ML estimates for real and hypothetical materials.

Compound & Symmetry & Case & Method & Remark & Result \\
\hline
amorphous Te58La42 oxide & - & - & ML-r2SCAN & a learned potential made the glass & low-frequency dielectric constant 17.8 \\
Mg₂Zn₄Ga₃O₂ & No. 189 & - & ML-r2SCAN & - & estimated E_gap 0.00 eV \\
Bi-doped Ag at 650 K & - & - & ML-r2SCAN & - & ΔG_seg at grain boundaries -0.32 eV \\
amorphous silicon strontium oxide (Si₀.₈₃Sr₀.₁₇O₁.₈₃) & - & - & ML-r2SCAN & a learned potential made the glass & ΔEf -2.99 eV per atom \\
NaLiV₂Mo₂O₁₂(1 0 1) surface & No. 8 & - & ML-r2SCAN+rVV10 & - & surface energy σ 0.60 J/m^2 \\
Sr₄OBr₆(101̄0) surface & No. 186 & from the bulk band edges & ML-HSE06 & - & ionization energy 7.27 eV \\
Mg₂AlO₂(BO₃) & No. 55 & (1 1 1) surface plane & ML-r2SCAN & - & ionization energy 5.75 eV \\
Eu₄Hf₁₃N₂₁ & No. 12 & V_N× defect, at the N-rich extreme & ML-r2SCAN & - & formation energy E_f 0.63 eV \\
BSe (boron monoselenide) & No. 58 & - & ML-r2SCAN & - & estimated E_gap 2.21 eV \\
AlZn(1 0 0) surface & No. 227 & - & ML-r2SCAN & - & electron work function 4.25 eV \\
PdSeO3 & C2/m & F on O's site & ML-HSE06 & further charges may be stable & (+/0) CTL above the VBM 1.26 eV \\
Ba₃Sr₃Ga₂Te₄S₄Cl₂ & No. 2 & - & ML-r2SCAN+rVV10 & - & effective mass of electrons 0.58 m_0 \\
NbGe₂/O-terminated diamond(111) contact & - & - & ML-r2SCAN with HSE06 band edges & this method failed a lab check & ΦBn 3.85 eV \\
CaMgGe & No. 62 & Y_Ca defect & ML-HSE06 & further charges may be stable & (+/0) CTL above the VBM 0.27 eV \\
amorphous Hf80P20 & - & - & ML-r2SCAN & a learned potential made the glass & energy of formation -0.48 eV per atom \\
a-Ge-Si-Te-Ga (22 at.% Si, 19 at.% Te and 17 at.% Ga, balance Ge) & - & - & ML-r2SCAN & a learned potential made the glass & low-frequency dielectric constant 20.1 \\